Approximate values from a learned model for possibly hypothetical materials:

compound & functional & electron barrier [eV] \\
\hline
Au(001)/MgGa$_2$O$_4$(001) stack & ML-r2SCAN+rVV10 with HSE06 band edges & 2.02 \\
Ir(111)/MgWO$_4$(010) stack & ML-r2SCAN+rVV10 with HSE06 band edges & 1.15 \\
Re(0001)/YVO$_4$(110) stack & ML-r2SCAN+rVV10 with HSE06 band edges & 0.45 \\
Cu(001) on Bi2O3(−101) (bismite structure) & ML-r2SCAN+rVV10 with HSE06 band edges & 1.40 \\
Zn(0001)/YF$_3$(001) stack & ML-r2SCAN+rVV10 with HSE06 band edges & 4.16 \\
V(110)/ZnTiO$_3$(10−14) stack & ML-r2SCAN+rVV10 with HSE06 band edges & 0.96 \\
Be(0001) on CaF2(110) (fluorite structure) & ML-r2SCAN+rVV10 with HSE06 band edges & 4.43 \\
La(111) on La2SiO5(100) (X1 oxyorthosilicate structure) & ML-r2SCAN+rVV10 with HSE06 band edges & 1.46 \\